The following values are all machine-learning estimates of the named functional's results, rather than calculations or measurements. Some random noise has been added.

For a complex of an As monovacancy and vanadium in an interstitial position in cubic BAs, the ML-estimated HSE06 E_b (neutral defects, isolated defects minus complex) is 3.8 eV.
Question: For a single Au interstitial where Ni3Ge meets Si (110) (remark: an idealized interface), what is the segregation energy per atom (most stable interface position minus a position inside the semiconductor) in ML-estimated r2SCAN? Answer: about -2.4 eV.
Method: ML-estimated HSE06; property: binding energy (positive if they attract) (between neutral defects); structure: the Hf vacancy paired with Re on the Hf site in ordered Hf$_{0.5}$Zr$_{0.5}$O$_{2}$ (Pc, no. 7, ordered mixed crystal); value: about 2.59 eV.
The ML-estimated r2SCAN functional places the interfacial segregation energy (energy at the preferred interface site, taking the semiconductor interior as zero) for the HfGe/Si (001) interface with Mg on a host lattice site (remark: an idealized interface) at -3.1 eV.
For Co at an interstitial site trapped by a vacancy whose nearest neighbours include three C in diamond cubic Si (Fd-3m), ML-estimated HSE06 gives the incremental binding energy (separate cluster and interstitial minus the combined complex, all neutral) as about 2.7 eV.
When the In (101)/Al-terminated Ta2AlC (0001) stack with H at 9.2 atoms per nm² between the layers (remark: this method has passed no lab check, and failed one on pairs that react) is treated with ML-estimated r2SCAN+rVV10, the interfacial work of separation (both surfaces relaxed, impurity retained by the one that binds it more strongly) is 0.84 J/m².
The value we adopt for the ML-estimated r2SCAN segregation energy of C on a host lattice site at the Si (111) face beneath a layer of VN (remark: an idealized interface) is -0.3 eV.
For a system consisting of the Ir (001)/ZrSiO4 (100) boundary decorated with Mn at 1/4 monolayer coverage (remark: this method failed a lab check: a work of adhesion's change between two substrates), the ML-estimated r2SCAN+rVV10 separation energy per unit area (after relaxation, impurity kept on the side that minimizes the energy) is 1.5 J/m².
We consider a pair made of the O vacancy and Na substituting for Ga (V<sub>O</sub>–Na<sub>Ga</sub>) in IGZO (P2/m, an ordered alloy), for which the ML-estimated HSE06 binding energy (positive if they attract) (between neutral defects) is 4.3 eV.
For a system consisting of Cu (001) deposited over 9.0e14 N atoms per square centimetre on V2O5 (001) (remark: not checked against measurements), the ML-estimated r2SCAN interfacial work of separation (both surfaces relaxed, impurity retained by the one that binds it more strongly) is 0.2 J/m².
Based on ML-estimated r2SCAN+rVV10, the relaxed work of separation for Sn (100) on B-terminated ZrB2 (0001) with 8.0 O atoms per square nanometre where the two meet (remark: this method has passed no lab check, and failed one on pairs that react) is estimated at 1.2 J/m².
At the ML-estimated r2SCAN level, the relaxed film-substrate work of separation for the Ru (0001)/PbO (001) junction incorporating 0.13 ML of C (remark: not checked against measurements) is 0.56 J/m².
Entry for a single Co interstitial at the buried interface of ErZn12-covered SiGe (110) (remark: an idealized interface): ML-estimated r2SCAN bulk-to-interface transfer energy (dopant energy at the best interface site minus that in the semiconductor) = about -1.3 eV.
Within ML-estimated r2SCAN+rVV10, the work of separation (relaxed separated slabs minus the joined interface, per unit area, with the impurity on its preferred side) for TiAl (101) deposited over 10.8 atoms of O per square nanometre on TaN-terminated Ta2N (11-21) (remark: this method has passed no lab check, and failed one on pairs that react) comes to 2.3 J/m².
